Output of a DFT surrogate for known or invented materials (not simulated directly):

When amorphous Hf56B44 oxide is calculated with ML-r²SCAN+rVV10 (remark: a learned potential made the glass), the E is 108 GPa.
When a-W0.49Hf0.28Al0.23 is calculated with ML-r²SCAN (remark: a learned potential made the glass; the modulus is about 15% above a fully relaxed glass's), the E is 158 GPa.
When non-crystalline Co0.77Te0.23 is calculated with ML-r²SCAN (remark: a learned potential made the glass; the modulus is about 15% above a fully relaxed glass's), the E is 78 GPa.
We ran ML-r²SCAN+rVV10 on a-La0.71Pb0.29 (remark: a learned potential made the glass) and found that its E is 36 GPa.
We ran ML-r²SCAN on a-Co0.76Nb0.15Si0.09 (remark: a learned potential made the glass; the modulus is about 15% above a fully relaxed glass's) and found that its E is 165 GPa.
We ran ML-r²SCAN+rVV10 on non-crystalline Ge0.45Se0.38Sb0.17 (remark: a learned potential made the glass) and found that its E is 35 GPa.
When non-crystalline SiCNH (atomic ratio Si:C:N:H = 34:7:32:27, ρ = 2.342 g/cm³) is calculated with ML-r²SCAN+rVV10 (remark: a learned potential made the glass), the E is 138 GPa.
When non-crystalline indium zinc tin oxide (Zn/(In+Zn+Sn) = 0.33, Sn/(In+Zn+Sn) = 0.23) is calculated with ML-r²SCAN+rVV10 (remark: a learned potential made the glass), the E is 109 GPa.
We ran ML-r²SCAN+rVV10 on non-crystalline Zr0.87Na0.13Ox (remark: a learned potential made the glass) and found that its E is 126 GPa.
When amorphous Ga60Sb40 oxide is calculated with ML-r²SCAN+rVV10 (remark: a learned potential made the glass), the E is 108 GPa.
We ran ML-r²SCAN+rVV10 on non-crystalline Zr0.59Hf0.22Al0.19O1.91 (remark: a learned potential made the glass) and found that its E is 144 GPa.
When non-crystalline Se0.73Sn0.21In0.06 is calculated with ML-r²SCAN+rVV10 (remark: a learned potential made the glass), the E is 21 GPa.
We ran ML-r²SCAN+rVV10 on non-crystalline silicon boron oxynitride (Si0.67B0.33O1.267N0.379) (remark: a learned potential made the glass) and found that its E is 77 GPa.
We ran ML-r²SCAN+rVV10 on non-crystalline In0.53Sn0.26Mg0.21O1.53 (remark: a learned potential made the glass) and found that its E is 117 GPa.
When non-crystalline Mg0.36Si0.27Al0.21Sr0.16O1.38 is calculated with ML-r²SCAN+rVV10 (remark: a learned potential made the glass), the E is 92 GPa.
We ran ML-r²SCAN+rVV10 on amorphous Ti56Zn44 oxide (remark: a learned potential made the glass) and found that its E is 110 GPa.